Estimates, from a fitted model

# ML-estimated phononic thermal conductivity [W/mK]
GeAsS$_{3}$ 2.67
RuNiP$_{6}$ 16.3
HfAuAl 9.6
Bi0.13Sb1.87S3 0.86
Co$_{2}$H$_{5}$Pr$_{4}$ 6.3
Ru$_{0.9}$Rh$_{0.1}$S$_{1.92}$ 19.1
GeSeS 2.84
B0.1Pt0.9 3.18
Ag$_{3}$GeP$_{7}$ 1.74
SbGeSe$_{3}$ 1.07
CuP2Te [Im-3] 3.61
Ba$_{0.736}$Ca$_{0.184}$Fe$_{4}$Sb$_{12.04}$ 1.74
Nd3CoGe3 2.97